Neural-network predictions for possibly hypothetical materials (not calculations).

* Gd6AlInS6O6 [P-1]: ML-r²SCAN shear sound velocity 2.66 km/s
* Fe2AlS4 [Fd-3m]: ML-r²SCAN ρ 3.65 g/cm3
* Be2Te3O8 [P63mc]: ML-r2SCAN+U maximum thickness-shear-mode (TSM) coupling coefficient k² 3.9 %
* Ra3ScB9O18 [P63/m]: ML-r2SCAN+SOC conduction-band spin-splitting coefficient α 0.0000 eV Å
* NiZrO₃ [R3̄]: ML-r2SCAN+U universal elastic anisotropy index 0.264
* PbAl₂Ti₂O₈ [P3̄]: ML-r²SCAN single-crystal elastic constant C44 27.6 GPa
* garnet-type La₃Sc₂Ga₃O₁₂: ML-r²SCAN bulk modulus under hydrostatic loading 153 GPa
* BaPt₃Si₂ [P6/mmm]: ML-r²SCAN atomisation energy per atom 5.52 eV per atom
* BaPb2(BO3)2 [P-3]: ML-r2SCAN+rVV10 shifted to the HSE06 gap Δn(589 nm) 0.092
* GaAs₁₋ₓPₓ (x = 0.875)/Si₁₋ₓGeₓ (x = 0.25) heterojunction (substrate: Si₀.₂₅Ge₀.₇₅(110)): ML-HSE06+SOC predicted band gap of GaAs₀.₁₂₅P₀.₈₇₅ 1.77 eV
* Ca₂Mg₃Au₂Mn [P6̄2c]: ML-r²SCAN spectral position of the reflectivity minimum 525 nm
* Rh₉GaSn₂ [P4/mmm]: ML-r²SCAN 450 nm reflectance 63.5 %